Machine-learning estimates, not calculations

| Compound | Space group | Case | Theory | Result |
|---|---|---|---|---|
| Si | - | Cl interstitial next to the Ni interstitial | ML-estimated HSE06 | binding energy (positive if they attract) (Cl_i(+1) + Ni_i(0) → Cl_i–Ni_i(+1)) 0.27 eV |
| 4H-SiC | P63mc | Sb on C's site next to interstitial vanadium (V, which isn't a vacancy) | ML-estimated HSE06 | binding energy (positive if they attract) (Sb_C(+1) + vanadium_i(-1) → Sb_C–vanadium_i(0)) 1 eV |
| baddeleyite-type HfO2 | - | O-site N next to the vanadium interstitial | ML-estimated HSE06 | binding energy (positive if they attract) (N_O(+3) + vanadium_i(+3) → N_O–vanadium_i(+6)) -1.24 eV |
| HfZrO4 | Pc | La on Hf's site next to Mg on Zr's site, an ordered alloy | ML-estimated HSE06 | binding energy (positive if they attract) (between neutral defects) 1.25 eV |
| beta-Ga2O3 | C2/m | interstitial C next to interstitial Li | estimated HSE06 | binding energy (positive if they attract) (C_i(+1) + Li_i(+1) → C_i–Li_i(+2)) -0.24 eV |
| α-quartz SiO2 | P3221 | Be on Si's site next to interstitial N | ML-HSE06 | binding energy (positive if they attract) (Fermi level at mid-gap) 2.55 eV |
| GaN | - | Ga-site C next to the Li interstitial | estimated HSE06 | binding energy (positive if they attract) (between neutral defects) 0.95 eV |
| InGaZnO4 | P2/m | Zn-site Ge next to Zn-site Y, ordered alloy phase | estimated HSE06 | binding energy (positive if they attract) (Fermi level at the valence band's top) -0.55 eV |